Within an ML model of the study of adsorption in HSE06 (starting from r2SCAN's structures), a (100) slab of U₃Hf₆P₁₀ (No. 1) is found to have an E_ads(H) from HSE06 of -0.4 eV.
Bi₃Ir₈B₆ (No. 69) was studied in ML-DFT-r2SCAN, where its bare plasma frequency ωpl equals 3.2 eV.
Within ML-HSE06 + SOC, the MgSeTe (75% Te)/cadmium telluride heterojunction, strained to CdTe (001) (remark: this method failed a lab check) is found to have a barrier height for holes going from MgSe₀.₂₅Te₀.₇₅ to CdTe of -0.7 eV.
Within ML-DFT-r2SCAN, melt-quenched amorphous Ge₅₄Sb₁₉Te₂₄S₃ (remark: a learned potential made the glass) is found to have a DC dielectric constant of 30.